formula  symmetry  functional  remark  result
tetragonal Sr₂Nb₅O₉ (001) on trigonal ZrS₂ (0001)  -  ML-r2SCAN+rVV10 with HSE06 band edges  this method failed a lab check  ΦBn 0.3 eV
CuBTeSe  Cc, no. 9  ML-HSE06  -  high-frequency dielectric constant 9
amorphous Ga87Ta9Ge4 oxide  -  ML-r2SCAN  a learned potential made the glass  static dielectric constant 12
Ccce AuSn4(001) on P21/m Zn3Mo2O9(001)  -  ML-r2SCAN+rVV10  this method failed a lab check  separation work 0.5 J/m²